Predictions of a model fitted to DFT for materials that may not exist (not first-principles results)

formula, symmetry, system, theory, remark, result
K2PdCl4 (001) (P4/mmm)/Ga2O3 (100) (C2/m), -, -, ML-r2SCAN+rVV10, this method failed a lab check, work of interfacial separation 0.25 J/m^2
CuFe7Si8, P-1, "neutral Si vacancy, Si-rich", ML-r2SCAN, -, defect formation enthalpy ΔH_f 1.95 eV